ML-r²SCAN gives Co3Po6Te2Pt (space group P-3m1) a formation energy from the elements of -0.08 eV atom⁻¹.
ML-r²SCAN predicts that monoclinic Zn₂SeS₃ (space group Pm) has a formation energy from the elements of -0.54 eV atom⁻¹.
ML-r²SCAN+rVV10 predicts that H10C10BrN8Cl (space group I-4) has a formation energy from the elements of -0.03 eV atom⁻¹.
ML-r²SCAN gives orthorhombic LaCoAg₂ (space group Cmcm) a formation energy from the elements of -0.07 eV atom⁻¹.
ML-r²SCAN gives Fr4Sr3Li3Mg3H19 (space group P21) a formation energy from the elements of -0.41 eV atom⁻¹.
ML-r²SCAN predicts that In6ScBa (space group R-3) has a formation energy from the elements of -0.37 eV atom⁻¹.
ML-r²SCAN+U predicts that monoclinic K₂Ni₂Cr₃O₁₂ (space group P2₁/c) has a formation energy from the elements of -1.74 eV atom⁻¹.
ML-r²SCAN+U+rVV10 predicts that hexagonal CoH₄VCl₃ (space group P6₃) has a formation energy from the elements of -0.67 eV atom⁻¹.
ML-HSE06 gives monoclinic BiMgGeLaO₆ (space group P2₁/c) a formation energy from the elements of -2.28 eV atom⁻¹.
ML-r²SCAN gives cubic MgScYAl (space group F4̄3m) a formation energy from the elements of -0.27 eV atom⁻¹.
ML-r²SCAN+U gives tetragonal Cd₂HfO₄ (space group I4₁/amd) a formation energy from the elements of -2.30 eV atom⁻¹.
ML-HSE06 predicts that trigonal MnInP (space group P3̄m1) has a formation energy from the elements of -0.30 eV atom⁻¹.
ML-r²SCAN+rVV10 gives monoclinic CsZrTe₂Cl (space group P2₁/m) a formation energy from the elements of -1.59 eV atom⁻¹.
ML-r²SCAN predicts that Mg3Ni2Si3 (space group Cmcm) has a formation energy from the elements of -0.33 eV atom⁻¹.
ML-r²SCAN gives monoclinic AuTi₂Pd₈ (space group C2/m) a formation energy from the elements of -0.47 eV atom⁻¹.
ML-r²SCAN gives tetragonal Mn₂PtCu (space group I4̄m2) a formation energy from the elements of -0.41 eV atom⁻¹.